| formula | theory | remark | electron barrier [eV] |
|---|---|---|---|
| AlGaN2(0001)–Nb3In interface | ML-r2SCAN with HSE06 band edges | this method failed a lab check | 1.22 |